Calculated results with some random noise added

Formula & System & Method & Migration barrier (within the (0 0 1) plane) [eV] \\
\hline
hexagonal boron nitride & diffusion of interstitial Au, 1- charge state & approximate r2SCAN & 0.21 \\